Machine-learning estimates, not calculations

We ran surrogate r2SCAN+rVV10 on Ti$_2$AlN(0001) [P6$_3$/mmc] on YNi$_2$(100) [Fd$\bar{3}$m] and found that its work of separation per unit area is 4.1 J m-2.